Properties predicted by machine learning for possibly hypothetical materials.

Calculations on Na₂S₂ (space group P222₁) with ML-r2SCAN+rVV10 shifted to the HSE06 gap yield a refractive index at 589 nm of 2.06.
With ML-r2SCAN shifted to the HSE06 gap, we obtain for Na10YbSn12 (space group I-43m) a refractive index at 589 nm of 4.25.
Calculations on Ca₃PBr₃ (space group Pm) with ML-r2SCAN+rVV10 shifted to the HSE06 gap yield a refractive index at 589 nm of 2.18.
Calculations on Rb₃LiSc₂PbBr₆ (space group P3̄m1) with ML-r2SCAN shifted to the HSE06 gap + SOC yield a refractive index at 589 nm of 2.17.
Calculations on Co₂MnZr₃(PO₄)₆ (space group P1) with ML-r2SCAN+U shifted to the HSE06 gap yield a refractive index at 589 nm of 1.71.
With ML-r2SCAN shifted to the HSE06 gap, we obtain for GdLaS₃ (space group Cmcm) a refractive index at 589 nm of 2.79.
With ML-r2SCAN shifted to the HSE06 gap, we obtain for SrAlIrO₆ (space group P1̄) a refractive index at 589 nm of 2.82.
Calculations on Zn₂O(SeO₄) (space group P2₁) with ML-r2SCAN shifted to the HSE06 gap yield a refractive index at 589 nm of 1.78.
Calculations on RbMgCd₃Sb₃ (space group Pmm2) with ML-r2SCAN+rVV10 shifted to the HSE06 gap yield a refractive index at 589 nm of 4.46.
Calculations on RaAl₂TiO₆ (space group C2/c) with ML-r2SCAN shifted to the HSE06 gap yield a refractive index at 589 nm of 1.76.
With ML-r2SCAN shifted to the HSE06 gap, we obtain for V(HF)(BF₄)₂F (space group Cmm2) a refractive index at 589 nm of 1.41.
Calculations on CoMoHfO₆ (space group P2₁2₁2) with ML-r2SCAN+U+rVV10 shifted to the HSE06 gap yield a refractive index at 589 nm of 2.45.
Calculations on NaAuCl₄ (space group Cmc2₁) with an ML model of an independent-particle absorption spectrum (r2SCAN+rVV10, shifted to HSE06's gap) yield a refractive index at 589 nm of 2.09.
With ML-r2SCAN+rVV10 shifted to the HSE06 gap, we obtain for CsSrYCl6 (space group P-31c) a refractive index at 589 nm of 1.61.
Calculations on MnTiS₃ (space group P2₁/m) with ML-r2SCAN shifted to the HSE06 gap yield a refractive index at 589 nm of 3.81.
With ML-r2SCAN shifted to the HSE06 gap, we obtain for CsZr₂(NbO₄)₃ (space group P2₁/c) a refractive index at 589 nm of 2.07.
With ML-r2SCAN shifted to the HSE06 gap, we obtain for TlCaTiNbO₆ (space group R3) a refractive index at 589 nm of 2.38.
Calculations on GaPoBr (space group Pnnm) with ML-r2SCAN+rVV10 shifted to the HSE06 gap yield a refractive index at 589 nm of 3.16.
With ML-r2SCAN+rVV10 shifted to the HSE06 gap, we obtain for LaGaCl4 (space group C2/m) a refractive index at 589 nm of 1.94.
With ML-r2SCAN+rVV10 shifted to the HSE06 gap, we obtain for As₃AlSe₆ (space group Cmc2₁) a refractive index at 589 nm of 4.16.
Calculations on C₂₄H₂₈Nd₂O₂₆ (space group P2₁) with ML-r2SCAN+rVV10 shifted to the HSE06 gap yield a refractive index at 589 nm of 1.73.
Calculations on Sr₄ZrSi₃O₁₂ (space group P1̄) with ML-r2SCAN shifted to the HSE06 gap yield a refractive index at 589 nm of 1.74.
With ML-r2SCAN+rVV10 shifted to the HSE06 gap, we obtain for Na2CeCu2S4 (space group C2/m) a refractive index at 589 nm of 3.12.
Calculations on Mg₃Te₂S (space group R3m) with ML-r2SCAN shifted to the HSE06 gap yield a refractive index at 589 nm of 2.30.